Rough figures, taken from calculations and perturbed at random

The K interstitial and a single C atom replacing O on neighbouring sites in low quartz (SiO2) was studied in approximate HSE06, where its binding energy (positive if they attract) (C_O(-1) + K_i(+1) → C_O–K_i(0)) equals 2.34 eV.